Surrogate-model predictions

[ML-predicted r2SCAN+rVV10] PaIr₃ (110)/hexagonal zinc sulfide (101̄0) (remark: this method failed a lab check: work of separation): work of separation W_sep = 2 J m⁻²
[ML-predicted r2SCAN+rVV10] tantalum diboride (0001)/VIr₃ (110): work of separation W_sep = 6.5 J m⁻²
[ML-predicted r2SCAN+rVV10] Ir₃Ge₇ (110)/TbMg (110): work of separation W_sep = 2.6 J m⁻²
[ML-predicted r2SCAN+rVV10] chromium tetraboride (001)/lanthanum gallate (110) (remark: this method failed a lab check: work of separation): work of separation W_sep = 1.9 J m⁻²
[ML-predicted r2SCAN+rVV10] manganese arsenide (101̄1)/tantalum (110): work of separation W_sep = 3.6 J m⁻²
[ML-predicted r2SCAN+rVV10] K₂PtS₂ (011)/potassium fluoride (100): work of separation W_sep = 0.3 J m⁻²
[ML-predicted r2SCAN+rVV10] ZrRh₃ (100)/iridium oxide (110): work of separation W_sep = 4 J m⁻²
[ML-predicted r2SCAN+rVV10] HfIr₃ (100)/Cr₅B₃ (101): work of separation W_sep = 6.2 J m⁻²
[ML-predicted r2SCAN+rVV10] TbZn (100)/GST (0001) (remark: this method failed a lab check: work of separation): work of separation W_sep = 2.3 J m⁻²
[ML-predicted r2SCAN+rVV10] copper (100)/Mg₃Nb₆O₁₁ (112̄0) (remark: this method failed a lab check: work of separation): work of separation W_sep = 1.5 J m⁻²
[ML-predicted r2SCAN+rVV10] Immm Rb2PtS2(001) on R-3m CaCN2(01-12): work of separation W_sep = 0.3 J m⁻²
[ML-predicted r2SCAN+rVV10] P42/mnm MnO2(101) on C2/m MgMoO4(110): work of separation W_sep = 1.1 J m⁻²
[ML-predicted r2SCAN+rVV10] V₃Sn (110)/trinickel silicide (110): work of separation W_sep = 6.2 J m⁻²
[ML-predicted r2SCAN+rVV10] SrTl (110)/zirconium dichloride (0001) (remark: this method failed a lab check: work of separation): work of separation W_sep = 0.3 J m⁻²
[ML-predicted r2SCAN+rVV10] CoGa (110)/gadolinium scandate (100) (remark: this method failed a lab check: work of separation): work of separation W_sep = 1.2 J m⁻²
[ML-predicted r2SCAN+rVV10] gallium (010) deposited on Al-terminated Ta₂AlC (0001) (remark: this method has passed no lab check, and failed one on pairs that react): work of separation W_sep = 2.4 J m⁻²
[ML-predicted r2SCAN+rVV10] I4/m Nb5Se4(100) on Fm-3m Pb(100): work of separation W_sep = 0.4 J m⁻²
[ML-predicted r2SCAN+rVV10] praseodymium dihydride (111)/zirconium (101̄1): work of separation W_sep = 2.1 J m⁻²
[ML-predicted r2SCAN+rVV10] Fm-3m TaN(100) on P6/mmm BaAg5(0001): work of separation W_sep = 1.5 J m⁻²
[ML-predicted r2SCAN+rVV10] niobium (110)/calcium zirconate (001) (remark: this method failed a lab check: work of separation): work of separation W_sep = 2.1 J m⁻²
[ML-predicted r2SCAN+rVV10] palladium monogermanide (111)/lithium sulfide (111) (remark: this method failed a lab check: work of separation): work of separation W_sep = 0.9 J m⁻²
[ML-predicted r2SCAN+rVV10] Fd-3m C(100) on Fm-3m KI(100): work of separation W_sep = 0.6 J m⁻²
[ML-predicted r2SCAN+rVV10] copper niobium selenide (100)/strontium titanate (100): work of separation W_sep = 1 J m⁻²
[ML-predicted r2SCAN+rVV10] NdCd (100)/tantalum (100): work of separation W_sep = 2.8 J m⁻²